According to ML-r2SCAN+rVV10 with HSE06 band edges, Fm-3m Ag(111) on R-3m KPrTe2(10-14) (remark: this method failed a lab check; 4f levels left out) has an n-SBH of 0.40 eV.

At the ML-r2SCAN+rVV10 with HSE06 band edges level, a Sb2Te(0001)/CaNb2O4(010) Schottky contact (remark: this method failed a lab check) shows an n-SBH of 2.01 eV.